{"formula": "junction between SrSn0.75Ge0.25O3 and Ba0.5Sr0.5HfO3 grown on PbTiO3(001)", "xc": "an ML model of a dielectric-dependent hybrid + spin-orbit coupling", "remark": "this method failed a lab check", "valence band discontinuity ΔE_v (positive if higher in SrSn0.75Ge0.25O3) [eV]": -0.14}
{"formula": "(10-12) BaHgPF surface", "sg": "P63mc, #186", "xc": "ML-r²SCAN", "E_vac − E_VBM [eV]": 3.76}
{"formula": "R-3c CaCO3(10-14) on Ibam Ba2ZnSb2(010)", "xc": "ML-r²SCAN+rVV10", "remark": "this method failed a lab check", "work of separation (WoS) [J/m^2]": 0.60}
{"formula": "cerium tin sulfide (Ce4SnS8)", "sg": "R-3m, #166", "xc": "ML-r²SCAN", "Drude plasma frequency [eV]": 0.44}